Neural-network predictions

Q: What does ML-r2SCAN give for YTaO4 [C2/c] (at 300 K)?
A: The median mean free path of heat-carrying phonons is 22.1 nm.

Q: What does ML-r²SCAN+U give for InYCr2O6 (indium yttrium chromium oxide) [R3] (at 300 kelvin)?
A: The median mean free path of heat-carrying phonons is 113 nm.

Task: estimate the ML-r²SCAN+rVV10 result for Cd10Te7Se2S [P-4m2] (at 300 kelvin).
Answer: median mean free path of heat-carrying phonons 88 nm

Q: What does ML-r²SCAN+rVV10 give for Ca2BiGaS5 (calcium bismuth gallium sulfide) [Cmc2_1] (at 300 kelvin)?
A: The median mean free path of heat-carrying phonons is 11.8 nm.

Q: What does ML-r2SCAN give for Tl5C15N9Cl6O5 [C2/c] (at 300 K)?
A: The median mean free path of heat-carrying phonons is 4.2 nm.

Task: estimate the ML-r2SCAN result for YBaBS4 [P2_1/m] (at 300 kelvin).
Answer: median mean free path of heat-carrying phonons 10.5 nm

Task: estimate the ML-r2SCAN result for SnZn2SiP4 [I-4] (at 300 kelvin).
Answer: median mean free path of heat-carrying phonons 496 nm

Q: What does ML-r²SCAN+rVV10 give for Al2MgO2Se2 [P1] (at 300 kelvin)?
A: The median mean free path of heat-carrying phonons is 50 nm.

Q: What does ML-r2SCAN give for Cd3TiS6 (cadmium titanium sulfide) [R3] (at 300 kelvin)?
A: The median mean free path of heat-carrying phonons is 20.8 nm.

Q: What does ML-r2SCAN give for VOF4 [P21/m] (at 300 K)?
A: The median mean free path of heat-carrying phonons is 3.60 nm.

Q: What does ML-r2SCAN give for SrBa2SO6 [Fm-3m] (at 300 kelvin)?
A: The median mean free path of heat-carrying phonons is 11.7 nm.

Task: estimate the ML-r2SCAN result for ZnSiAsSb [Cc] (at 300 kelvin).
Answer: median mean free path of heat-carrying phonons 258 nm